Q: What does an ML model of a dielectric-dependent hybrid + spin-orbit coupling give for β-Al0.75Ga1.25O3/β-Al0.5In0.5GaO3 on β-Al1.5In0.25Ga0.25O3(010) (remark: this method failed a lab check)?
A: The VBO (β-Al₀.₇₅Ga₁.₂₅O₃ relative to β-Al₀.₅In₀.₅GaO₃) is -0.25 eV.

Q: What does an ML model of a dielectric-dependent hybrid + spin-orbit coupling give for KTa0.25Nb0.75O3/PbHf0.25Ti0.75O3 on SrSnO3(001) (remark: this method failed a lab check)?
A: The VBO (KTa₀.₂₅Nb₀.₇₅O₃ relative to PbHf₀.₂₅Ti₀.₇₅O₃) is -0.79 eV.

Task: estimate the ML model of a dielectric-dependent hybrid + spin-orbit coupling result for the lead zirconate/lead metastannate heterojunction on a (001) La₀.₅Bi₀.₅Ga₀.₂₅Sc₀.₇₅O₃ substrate (remark: this method failed a lab check).
Answer: VBO (PbZrO₃ relative to PbSnO₃) 0.37 eV

Task: estimate the ML model of a dielectric-dependent hybrid + spin-orbit coupling result for the bismuth scandate/LaSc₀.₂₅Ga₀.₇₅O₃ heterojunction on a (001) LaScO₃ substrate (remark: this method failed a lab check).
Answer: VBO (BiScO₃ relative to LaGa₀.₇₅Sc₀.₂₅O₃) 0.81 eV

Task: estimate the ML model of a dielectric-dependent hybrid + spin-orbit coupling result for the strontium stannate/SrTi₀.₅Sn₀.₅O₃ heterojunction on a (001) SrTiO₃ substrate (remark: this method failed a lab check).
Answer: VBO (SrSnO₃ relative to SrSn₀.₅Ti₀.₅O₃) -0.35 eV

Q: What does an ML model of a dielectric-dependent hybrid + spin-orbit coupling give for Ba0.5Pb0.5TiO3/YScO3 on Ca0.5Pb0.5Sn0.5Ti0.5O3(001) (remark: this method failed a lab check)?
A: The VBO (Ba₀.₅Pb₀.₅TiO₃ relative to YScO₃) is 0.86 eV.

Q: What does an ML model of a dielectric-dependent hybrid + spin-orbit coupling give for the La₀.₅Y₀.₅Ga₀.₂₅Sc₀.₇₅O₃/AgNb₀.₂₅Ta₀.₇₅O₃ heterojunction on a (001) La₀.₅Y₀.₅Ga₀.₂₅Sc₀.₇₅O₃ substrate (remark: this method failed a lab check)?
A: The VBO (La₀.₅Y₀.₅Ga₀.₂₅Sc₀.₇₅O₃ relative to AgTa₀.₇₅Nb₀.₂₅O₃) is -0.75 eV.

Q: What does an ML model of a dielectric-dependent hybrid + spin-orbit coupling give for the β-Ga₁.₇₅In₀.₂₅O₃/β-Ga₁.₅In₀.₅O₃ heterojunction on a (001) β-Ga₂O₃ substrate (remark: this method failed a lab check)?
A: The VBO (β-In₀.₂₅Ga₁.₇₅O₃ relative to β-In₀.₅Ga₁.₅O₃) is -0.12 eV.

Task: estimate the ML model of a dielectric-dependent hybrid + spin-orbit coupling result for the strontium stannate/strontium zirconate heterojunction on a (001) SrSnO₃ substrate (remark: this method failed a lab check).
Answer: VBO (SrSnO₃ relative to SrZrO₃) -0.12 eV

Task: estimate the ML model of a dielectric-dependent hybrid + spin-orbit coupling result for the β-AlGaO₃/β-Ga₂O₃ heterojunction on a (010) β-AlGaO₃ substrate (remark: this method failed a lab check).
Answer: VBO (β-AlGaO₃ relative to β-Ga₂O₃) -0.01 eV

Q: What does an ML model of a dielectric-dependent hybrid + spin-orbit coupling give for the β-Ga₁.₅Al₀.₅O₃/β-In₀.₂₅Al₀.₇₅GaO₃ heterojunction on a (001) β-Al₀.₇₅Ga₁.₂₅O₃ substrate (remark: this method failed a lab check)?
A: The VBO (β-Al₀.₅Ga₁.₅O₃ relative to β-Al₀.₇₅In₀.₂₅GaO₃) is 0.00 eV.

Q: What does an ML model of a dielectric-dependent hybrid + spin-orbit coupling give for β-LuIn0.5Ga0.5O3/β-Ga2O3 on β-Al0.25Ga1.75O3(010) (remark: this method failed a lab check)?
A: The VBO (β-LuIn₀.₅Ga₀.₅O₃ relative to β-Ga₂O₃) is 0.44 eV.

Q: What does an ML model of a dielectric-dependent hybrid + spin-orbit coupling give for β-Al1.5In0.25Ga0.25O3/β-Al0.25In0.5Ga1.25O3 on β-Al0.75In0.25GaO3(001) (remark: this method failed a lab check)?
A: The VBO (β-Al₁.₅In₀.₂₅Ga₀.₂₅O₃ relative to β-Al₀.₂₅In₀.₅Ga₁.₂₅O₃) is -0.49 eV.

Task: estimate the ML model of a dielectric-dependent hybrid + spin-orbit coupling result for the LaSc₀.₇₅Ga₀.₂₅O₃/PbSn₀.₅Zr₀.₅O₃ heterojunction on a (001) GdScO₃ substrate (remark: this method failed a lab check).
Answer: VBO (LaGa₀.₂₅Sc₀.₇₅O₃ relative to PbZr₀.₅Sn₀.₅O₃) -0.62 eV

Q: What does an ML model of a dielectric-dependent hybrid + spin-orbit coupling give for the β-Al₁.₂₅In₀.₅Ga₀.₂₅O₃/β-Al₀.₂₅In₀.₂₅Ga₁.₅O₃ heterojunction on a (2̄01) β-Ga₂O₃ substrate (remark: this method failed a lab check)?
A: The VBO (β-Al₁.₂₅In₀.₅Ga₀.₂₅O₃ relative to β-Al₀.₂₅In₀.₂₅Ga₁.₅O₃) is -0.03 eV.

Q: What does an ML model of a dielectric-dependent hybrid + spin-orbit coupling give for CaSnO3/PbSnO3 on Ba0.5Pb0.5SnO3(001) (remark: this method failed a lab check)?
A: The VBO (CaSnO₃ relative to PbSnO₃) is -1.14 eV.